Surrogate-model predictions for known or invented materials (not calculations)

With ML-r2SCAN, we obtain for CrSr₃O₅ [No. 12] an estimated band gap of 0.92 eV.
With ML-r2SCAN+rVV10, we obtain for ZnSrBaSe₃ [No. 63] an estimated band gap of 2.26 eV.
Calculations on V12Al3Sb [Pmmm] with ML-r2SCAN yield an estimated band gap of 0.00 eV.
Calculations on Pt₄Mg₂As [No. 123] with ML-r2SCAN yield an estimated band gap of 0.00 eV.
With ML-r2SCANh, we obtain for SnAlCo₃Nb₃Sb [No. 8] an estimated band gap of 1.32 eV.
Calculations on BaAgS₂O₈ [No. 2] with ML-r2SCAN yield an estimated band gap of 0.73 eV.
Calculations on AuYCaSe₃ [No. 12] with ML-r2SCAN+rVV10 yield an estimated band gap of 0.25 eV.
Calculations on SnRu₄Sc₅ [No. 123] with ML-r2SCAN yield an estimated band gap of 0.00 eV.